We used a machine-learned model to estimate what the named method would give for every value below; these are not calculations or measurements. Some random noise has been added.

For a system consisting of the Te-on-Si substitution located at the SiGe (110)/Hf5Ga3 boundary (remark: an idealized interface), the surrogate DFT (r2SCAN) dopant segregation energy is -2.2 eV.
System: Cd on N's site next to Hf on Si's site in Si2N2O (Cmc21); functional: surrogate hybrid DFT (HSE06); binding energy of the complex (energy released on pairing) for neutral pair from neutral constituents: about 1.5 eV.
Q: What is the surrogate r2SCAN+rVV10 relaxed separation work (lower of the values for leaving the impurity on the film or on the substrate) for the Cr (110)/Ta-terminated tungsten carbide-structured TaN (0001) boundary decorated with H at a coverage of 0.83 ML (remark: this method has passed no lab check, and failed one on pairs that react)? A: about 3.0 J/m².
Turning to Mo on Ge's site next to interstitial Ta in diamond-cubic Ge (Fd-3m), the surrogate hybrid DFT (HSE06) pair binding energy for neutral pair from neutral constituents (energy released on pairing) amounts to about 2.2 eV.
For an interstitial Ru atom attached to a vacancy decorated with three Be on adjacent substitutional sites in diamond-cubic germanium, we find the surrogate hybrid DFT (HSE06) interstitial detachment energy (cost of moving the added interstitial far from the cluster, all species neutral) to be 1.9 eV.
The surrogate hybrid DFT (HSE06) prediction for the binding energy Eb (neutral pair from neutral constituents, energy cost of separating the pair) of Se on Si's site next to interstitial Ti in diamond cubic Si (Fd-3m) is 1.0 eV.
The surrogate r2SCAN+rVV10 result for the relaxed work of adhesion of Cr (110) on Na2O (111) with 5.8e14 atoms/cm² of O where the two meet (remark: this method failed a lab check: a work of adhesion's change between two substrates) is 0.55 J/m².
According to surrogate DFT (r2SCAN), the best-site segregation energy for the BaSi6/Si (001) interface with N at a site normally held by Si (remark: an idealized interface) equals -2.8 eV.
The neutral-pair binding energy that surrogate hybrid DFT (HSE06) assigns to monolayer WS2 containing the Be_W substitutional defect and a single Hf adatom as nearest neighbours is 5.6 eV.
For the Pd (111)/baddeleyite-structured HfO2 (111) interface with N at a coverage of 0.27 ML (remark: this method failed a lab check: a work of adhesion's change between two substrates), the separation energy per unit area (after relaxation, impurity kept on the side that minimizes the energy) expected from surrogate r2SCAN+rVV10 is about 0.79 J/m².
Surrogate hybrid DFT (HSE06) binding energy Eb (positive means attraction) for neutral defects for a vacancy of Si next to Pt on Si's site in 3C-SiC (F-43m): 1.2 eV.
Note on the Cr interstitial at an interface site in the VSi2 (CrSi2 type)/Ge (110) stack (remark: an idealized interface): interfacial dopant segregation energy with surrogate DFT (r2SCAN) is about -2.9 eV.
